These calculated values have been blurred a little, so none is exact

approximate HSE06 gives the C_O substitutional defect and Sr occupying one Hf site side by side in HfO2 (Pca21) (remark: C_O–Sr_Hf(+5) has rearranged away from the named sites; C_O–Sr_Hf(+5) may not be converged; C_O–Sr_Hf(+4) has rearranged away from the named sites; C_O–Sr_Hf(+4) may not be converged) a thermodynamic charge transition level (+5/+4) from the valence band of -0.13 eV. approximate HSE06 predicts that substitutional C on the O sublattice in alpha-Al2O3 (R-3c) has a transition level above valence band (+3/+2) of 2.1 eV. approximate HSE06 predicts that a complex of the Li_i defect and the V_Si defect at nearest-neighbour separation in diamond cubic Si has an energy released by the reaction v_Si(0) + Li_i(+1) → v_Si–Li_i(+1) of 0.39 eV. approximate HSE gives Ga on Si's site next to vanadium (V, which isn't a vacancy) on Si's site in 4H-SiC (P63mc) a binding energy of the complex for E_F at the VBM (> 0 is attractive) of 0.1 eV.